Neither calculated nor measured, every value below is a machine-learned model's estimate of what the named method would find. Some random noise has been added.

Density functional theory with surrogate r2SCAN puts the interfacial work of separation (both surfaces relaxed, impurity retained by the one that binds it more strongly) for the Ir(001)/LiYF4(112) (scheelite structure) interface with F at a coverage of 1/2 ML (remark: not checked against measurements) at about 0.3 J/m².
Question: For Ni(001) in contact with X2 oxyorthosilicate-type Y2SiO5(-111) across an interface containing B at 1/3 monolayer coverage (remark: not checked against measurements), what is the interfacial work of separation in surrogate r2SCAN? Answer: about 1.46 J/m2.
Our surrogate r2SCAN+rVV10 estimate of the relaxed separation work (lower of the values for leaving the impurity on the film or on the substrate) for a layer of Au(111) on a substrate of SiC(110) (zinc blende structure) with 0.62 ML of B sandwiched between them (remark: this method failed its lab check) is 3.6 J/m2.
Surrogate r2SCAN+rVV10 relaxed separation energy per unit area for a film of Pd(111) on monoclinic tungsten trioxide-type WO3(010) with S at 10.8 atoms per nm² at the interface (remark: this method failed a lab check: a work of adhesion's change between two substrates): 0.4 J/m2.
The predicted work of separation (relaxed separated slabs minus the joined interface, per unit area, with the impurity on its preferred side) for Pd(111)/A-type sesquioxide-type La2O3(0001) with 1.9 atoms of Al per square nanometre between film and substrate (remark: not checked against measurements), using surrogate r2SCAN, is 1.13 J/m².
Our surrogate r2SCAN+rVV10 estimate of the work of separation (relaxed separated slabs minus the joined interface, per unit area, with the impurity on its preferred side) for Pt(001) deposited over 1.4e15 atoms/cm² of O on Y2Si2O7(110) (thortveitite structure) (remark: this method failed a lab check: a work of adhesion's change between two substrates) is 0.8 J/m2.
Method: surrogate r2SCAN; property: relaxed work of separation (cost per unit area of detaching the film, with the impurity on the more favourable face); structure: Pd(111) on orthorhombic perovskite-type SrSnO3(001) with 6.5 atoms of H per square nanometre trapped beneath the film (remark: not checked against measurements); value: 0.7 J/m².
For NiAl(110) on NiSi2(110) (fluorite structure) with O at a coverage of 2/3 ML trapped beneath the film (remark: not checked against measurements), the relaxed work of separation (cost per unit area of detaching the film, with the impurity on the more favourable face) expected from surrogate r2SCAN is about 0.62 J/m².
The surrogate r2SCAN+rVV10 functional places the work of separation for the interface between W(110) and NbB(010) (CrB structure) containing 1/2 ML of F (remark: this method has passed no lab check, and failed one on pairs that react) at about 1.7 J/m2.
This section concerns NiAl(110) in contact with fluorite-type CoSi2(110) across an interface containing 2/3 ML of S (remark: this method has passed no lab check, and failed one on pairs that react), whose work of separation in surrogate r2SCAN+rVV10 is 1.0 J/m².
The surrogate r2SCAN+rVV10 result for the work of separation (relaxed, with the impurity staying on whichever surface gives the lower energy) of an interface holding B at an areal density of 5.9 nm^-2 between Ag(001) and anti-rutile-type Ti2N(101) (remark: this method has passed no lab check, and failed one on pairs that react) is 2.54 J/m2.
For the relaxed work of separation (cost per unit area of detaching the film, with the impurity on the more favourable face) of the Pb(111)/V-ended V2AlC(0001) (211 MAX structure) junction incorporating N at a dose of 1.1e15 cm^-2 (remark: this method has passed no lab check, and failed one on pairs that react), surrogate r2SCAN+rVV10 yields 1.1 J/m².
Surrogate r2SCAN+rVV10 puts the relaxed separation work (lower of the values for leaving the impurity on the film or on the substrate) for the Pd(111)/Pt-ended delafossite-type PtCoO2(0001) interface with a sheet density of 6.3e14 O atoms per cm² (remark: this method has passed no lab check, and failed one on pairs that react) at 3.2 J/m².
The relaxed work of separation obtained with surrogate r2SCAN for Cu(111) on B-ended CuAl2-type Mo2B(001) with 2/3 ML of S between them (remark: not checked against measurements) is about 1.3 J/m2.
The surrogate r2SCAN result for the work of adhesion (energy per area to part the interface into relaxed surfaces, leaving the impurity where the energy is lower) of Ru(0001) on fluorite-type CdF2(111) with 2.3 atoms of S per square nanometre between them (remark: not checked against measurements) is about 0.4 J/m².
